Surrogate-model predictions

[ML-r²SCAN+rVV10] SrTl(110)/Sr3As4(010) (remark: this method failed a lab check: work of separation): interfacial work of separation = 0.99 J/m2
[ML-r²SCAN+rVV10] Fd-3m Ge(100) on I-42m Cu2ZnGeSe4(001): interfacial work of separation = 0.82 J/m2
[ML-r²SCAN+rVV10] interface between Au(111) and Mo2B(101) (CuAl2 type) (remark: this method has passed no lab check, and failed one on pairs that react): interfacial work of separation = 3.2 J/m2
[ML-r²SCAN+rVV10] P-3m1 Ti2O(0001) on Pnma HfSi(110): interfacial work of separation = 3.48 J/m2
[ML-r²SCAN+rVV10] VN(100)/Gd2BiO2(103): interfacial work of separation = 1.49 J/m2
[ML-r²SCAN+rVV10] interface between La(001) and TiN(001) (rock salt type) (remark: this method has passed no lab check, and failed one on pairs that react): interfacial work of separation = 1.56 J/m2
[ML-r²SCAN+rVV10] I4/mcm Hf2Ge(112) on R-3m TlBiTe2(0001) (remark: this method failed a lab check: work of separation): interfacial work of separation = 1.44 J/m2
[ML-r²SCAN+rVV10] BaNb4O6(100)/VFeSb(100) (remark: this method failed a lab check: work of separation): interfacial work of separation = 2.76 J/m2
[ML-r²SCAN+rVV10] CoGa3(100)/bcc W(100): interfacial work of separation = 4.46 J/m2
[ML-r²SCAN+rVV10] LaSb(100)/TaS2(0001): interfacial work of separation = 0.98 J/m2
[ML-r²SCAN+rVV10] BaNb4O6(100)/In(110): interfacial work of separation = 1.56 J/m2
[ML-r²SCAN+rVV10] TaIr3(111)/ScPt3(111): interfacial work of separation = 5.46 J/m2